# Predictions of a model fitted to DFT for materials that may not exist (not calculations)

When monoclinic copper monotelluride (No. 12) is calculated with ML-G0W0 with spin-orbit coupling, the predicted electronic band gap is 0.5 eV.